Neural-network predictions for materials that may not exist (not simulated directly):

1. LuTi3O2 (Amm2), (010) surface: ML-RPBE adsorption energy of O by RPBE -3.06 eV